Machine-learned estimates follow: all values approximate what the named method would give, and none is a calculation or measurement. Some random noise has been added.

The entry for V (110)/TeO₂ (101) with Mg at 10.4 atoms per nm² between film and substrate (remark: this method failed a lab check: a work of adhesion's change between two substrates) records the ML-estimated r²SCAN+rVV10 relaxed separation work (lower of the values for leaving the impurity on the film or on the substrate) as about 2.40 J m-2.
The work of adhesion (energy per area to part the interface into relaxed surfaces, leaving the impurity where the energy is lower) that ML-estimated r2SCAN assigns to Ag (111) in contact with YF₃ (001) across an interface containing 9.2 atoms/nm² of Si (remark: not checked against measurements) is about 0.3 J m-2.
[ML-estimated r²SCAN+rVV10] The work of separation (relaxed, with the impurity staying on whichever surface gives the lower energy) for the W (110)/polar orthorhombic hafnia-structured ZrO₂ (110) interface with F at 3/4 monolayer coverage (remark: this method failed a lab check: a work of adhesion's change between two substrates) is 1.2 J m-2.
The ML-estimated r2SCAN functional places the interfacial work of separation for Co (0001) on N-ended MoN (112̄0) with 4.5e14 atoms/cm² of Mg between them (remark: not checked against measurements) at 1.8 J m-2.
Using ML-estimated r2SCAN, we find that the relaxed work of separation (cost per unit area of detaching the film, with the impurity on the more favourable face) for Au (001) bonded to VB (111) with 1.1e15 B atoms per square centimetre in between (remark: not checked against measurements) is about 2.4 J m-2.
For the relaxed work of separation (impurity left on the energetically preferred surface) for Ni (001)/polar orthorhombic hafnia-structured ZrO₂ (100) with Cl at an areal density of 11.7 nm^-2 between film and substrate (remark: not checked against measurements), the ML-estimated r2SCAN value is 0.4 J m-2.
The entry for Cu (001) on RuB₂ (110) with B at a dose of 3.4e14 cm^-2 trapped beneath the film (remark: not checked against measurements) records the ML-estimated r2SCAN relaxed separation work (lower of the values for leaving the impurity on the film or on the substrate) as 3.0 J m-2.
